# Output of a DFT surrogate for materials that may not exist

crystal & symmetry & theory & result \\
\hline
ZnS2 & #33 & ML-r2SCAN meta-GGA & electronic permittivity 5.91 \\
La2MgO2Se2 & P-4m2 & ML-r2SCAN meta-GGA & electronic permittivity 5.23 \\
Hf3TiN4O2 & #155 & ML-HSE06 hybrid DFT & electronic permittivity 7.06 \\
Cu2CdGeTe2S2 & Pmn21 & ML-r2SCAN meta-GGA & electronic permittivity 10.2 \\
SnTe3O8 & #206 & ML-HSE06 hybrid DFT & electronic permittivity 4.05 \\
Ba2YGaS5 & Cmc21 & ML-r2SCAN meta-GGA & electronic permittivity 5.12 \\
KLiMg2Al(PO4)3 & #45 & ML-r2SCAN meta-GGA & electronic permittivity 2.52 \\
RbNa7Sc8Se16 & #2 & ML-r2SCAN meta-GGA & electronic permittivity by r2SCAN 6.29 \\
Ta2O5 & #33 & ML-HSE06 hybrid DFT & electronic permittivity 4.52 \\
Na4HfO4 & #2 & ML-r2SCAN meta-GGA & electronic permittivity by r2SCAN 2.69 \\
Sr3N2 & #12 & ML-r2SCAN meta-GGA & electronic permittivity 6.49 \\
Er3Al5O12 & Ia-3d & ML-HSE06 hybrid DFT & electronic permittivity 3.31 \\